Rough figures, taken from calculations and perturbed at random.

In the approximate HSE description of the (H_i–H_i) defect complex in h-BN (P63/mmc), the binding energy (positive if they attract) (Fermi level at mid-gap) is 2.6 eV.
For the (La_Al–Ca_Al) defect complex in α-Al2O3 (R-3c), the transition level below conduction band (0/-1) at the approximate HSE level of theory is about 6.7 eV.
At the approximate r²SCAN+rVV10 with HSE06 band edges level, the hole barrier from the lower sheet into the upper for SnSb2Te4 on SnSe2 (remark: unreliable, as it has next to no gap; this method failed a lab check: barrier for holes) is about -1.8 eV.
Evaluating the transition level above valence band (-2/-3) for the (Ti_Hf–Sc_Hf) defect complex in ZrHfO4 (Pc, ordered alloy phase) with approximate HSE gives 5.5 eV.
With exchange and correlation described by approximate r²SCAN+rVV10 with HSE06 band edges, the valence offset (film less substrate) for rhombohedral Bi2Te2Se(0001) on cubic SrSe(100) is about 0.4 eV.
We report the approximate HSE binding energy (positive if they attract) (between neutral defects) for the (Ta_Sn–Al_Sn) defect complex in cassiterite (SnO2) as 2.6 eV.
If approximate HSE06 + spin-orbit coupling is used for phosphorus replacing silicon at site 1 (surrounded by 3 Ge and 1 Si) in atomic layer 4 of sample 7 of an amorphous Ti0.50(Si,Ge)0.50 contact on Si0.5Ge0.5, the resulting shift of the electron barrier is about -1.17 eV.
Our approximate HSE estimate of the binding energy (positive if they attract) (between neutral defects) for the (O_i–Va_Si) defect complex in zincblende SiGe (F-43m, ordered alloy phase) (remark: v_Si–O_i(0) can rearrange into a lower defect) is 1.12 eV.
If you need the binding energy (positive if they attract) (Cl_O(+1) + Ga_Al(-2) → Cl_O–Ga_Al(-1)) for Cl on O's site next to Ga on Al's site in alpha-Al2O3 (R-3c) (remark: some electrons of Ga_Al(-2) may be the host's own), approximate r²SCAN gives about 2.03 eV.
